Output of a DFT surrogate for known or invented materials (not first-principles results)

| Formula | Space group | System | Theory | Remark | Result |
|---|---|---|---|---|---|
| Ba$_{2}$MgSe$_{3}$ | Pmna, #53 | - | ML-r2SCAN | - | lattice contribution to the thermal conductivity at 300 K (directional average, single isotope per element, r2SCAN + BTE) 1.48 W/mK |
| Ir (iridium) | Fm$\bar{3}$m, #225 | single nickel impurity atom | ML-r2SCAN | - | enthalpy of dissolution of the solute from its elemental form 0.22 eV |
| ZrAs deposited on Si(111) | - | - | ML-r2SCAN with HSE06 band edges | this method failed a lab check | φ$_{Bn}$ 0.25 eV |
| Mn$_{3}$WS$_{5}$ | P1, #1 | - | ML-r2SCAN | - | predicted bandgap 0.12 eV |
| Sr$_{3}$Sc$_{2}$CaO$_{9}$ | P$\bar{3}$m1, #164 | - | ML-HSE06 | - | predicted bandgap 0.00 eV |
| Ca$_{3}$BaGaCO$_{2}$N(11$\bar{2}$0) surface | R3m, #160 | - | ML-r2SCAN | - | surface formation energy 0.80 J m⁻² |
| ordered MgSe$_{0.8}$Te$_{0.2}$ | Immm, #71 | Se vacancy | ML-DD-RSH-CAM | further charges may be stable | donor level (+/0) above E$_{v}$ 1.77 eV |
| CdZn$_{15}$Ta$_{8}$N$_{24}$ | P1, #1 | - | ML-r2SCAN | - | formation energy per atom -0.68 eV/atom |
| Zn$_{8}$TeSe$_{2}$S$_{5}$ | P$\bar{4}$, #81 | - | ML-HSE06 | - | predicted bandgap 2.62 eV |
| AgBiSe$_{2}$ (silver bismuth diselenide) | Cc, #9 | - | ML-r2SCAN | - | ε$_{∞}$ (r2SCAN) 17.2 |
| melt-quenched amorphous K$_{0.41}$B$_{0.32}$Sn$_{0.19}$Al$_{0.08}$O$_{x}$ | - | - | ML-r2SCAN | a learned potential made the glass | ε$_{s}$ 7.49 |
| O$_{2}$H$_{6}$Sb$_{2}$ | Fdd2, #43 | - | ML-HSE06 | - | predicted bandgap 2.43 eV |
| Hf$_{4}$Mg$_{9}$Ti$_{3}$Ge$_{2}$N$_{18}$ | C2/m, #12 | - | ML-HSE06 | - | formation energy per atom -1.21 eV/atom |
| HfScB$_{4}$C$_{6}$ | Immm, #71 | - | ML-PBEsol | - | predicted bandgap 0.00 eV |
| Zr$_{2}$Pt(121) surface | Pnma, #62 | - | ML-BEEF-vdW, on RPBE's structures | - | H adsorption energy (BEEF-vdW) -0.96 eV |
| non-crystalline Ge<sub>40</sub>Sb<sub>23</sub>Se<sub>23</sub>Te<sub>14</sub> | - | - | an ML model of a learned potential | - | mass per unit volume 5.24 g/cm3 |